Estimated by a model fitted to DFT

## monoclinic ZrO2 (P21/c), P on Zr's site next to Si on Zr's site
ML-predicted DFT-HSE06 results
remark: shallow levels aren't counted
(+1/−1) level relative to the valence band maximum: 4.16 eV